# Output of a DFT surrogate for possibly hypothetical materials (not first-principles results)

| formula | symmetry | case | method | remark | result |
|---|---|---|---|---|---|
| Cu1 Ge1 Pb2 Sb3 Te5(001) surface | C222 | from the bulk band edges | ML-r2SCAN | - | ionisation energy 4.41 eV |
| amorphous Li53Al31Si10Cu6 oxide | - | - | ML-r2SCAN+rVV10 | a learned potential made the glass | formation energy per atom (E$_{form}$) -2.73 eV atom⁻¹ |
| amorphous In66W19Ga9As6 oxide | - | - | ML-r2SCAN | a learned potential made the glass | static dielectric constant ε$_0$ 15.4 |
| ZrHf2O6 | Pnma | - | ML-r2SCAN+U | - | ΔH$_f$ -3.82 eV atom⁻¹ |
| InAs0.1875P0.75Sb0.0625/GaAs0.6875Sb0.3125 on InP(001) | - | - | ML-HSE06 with spin–orbit coupling | this method failed a lab check | VBM of the first layer relative to the second layer -0.45 eV |
| a-Ag$_{19}$Sb$_{22}$Te$_{25}$Se$_{34}$ (at.%) | - | - | ML-r2SCAN+rVV10 | a learned potential made the glass | material density 6.15 g cm⁻³ |
| Pa-3 PdSb2(100) on Fm-3m ThO2(110) | - | - | ML-r2SCAN+rVV10 | this method failed a lab check | ideal work of separation (W$_{sep}$) 0.58 J m⁻² |
| In$_{0.1875}$Ga$_{0.8125}$Sb/AlAs$_{0.5625}$Sb$_{0.4375}$ heterostructure on a (001) AlAs substrate | - | - | ML-HSE06 with spin–orbit coupling | this method failed a lab check | CBM of the second layer relative to the first layer 0.01 eV |
| Ni2 Si2 Tm1(101) surface | I4/mmm | - | ML-RPBE | - | RPBE-calculated sulfur adsorption energy ΔE_S* -2.35 eV |
| Mg8 Pt2 Zn1 | Cm | - | ML-r2SCAN | - | Drude plasma energy ħΩ_p 5.34 eV |
| Tl2BiInS4 | C2/m | - | ML-r2SCAN+rVV10 | - | conduction-band effective mass 0.263 m₀ |
| Y5W4 | P-3m1 | (01-13) surface | ML-RPBE | - | ΔE_CO* (RPBE) -2.64 eV |